Cs2K2Tc2I3O6F3 in #5 by ML-r2SCAN0 → high-frequency dielectric constant 2.70
Y4AsS3 in #221, (111) face by ML-r2SCAN → H adsorption energy (r2SCAN) -0.78 eV
Pt2PdSn4 in C2/m by ML-r2SCAN → modulus of rigidity (G) 41.2 GPa
Al0.125Ga0.875As0.875P0.125–MgSe0.5625S0.4375 heterointerface, pseudomorphic on Al0.5Ga0.5As(110) by ML-HSE06 + spin-orbit coupling (remark: this method failed a lab check) → conduction-band edge of MgS0.4375Se0.5625 above that of Al0.125Ga0.875As0.875P0.125 0.29 eV
LaMg3Al2Ag18Pt3 in #123 by ML-r2SCAN → Drude plasma energy ħΩ_p 4.94 eV
Ba3CaRuO6 in #167, (10-11) face, from the bulk band edges by ML-r2SCAN → ionisation energy 2.27 eV
Li5Ag3Ti4O12 in C2/m by ML-HSE06 → ε_s 27.3
GaN(000-1) contacted by Mo8P5 by ML-r2SCAN with HSE06 band edges (remark: this method failed a lab check) → Φ_Bn 0.64 eV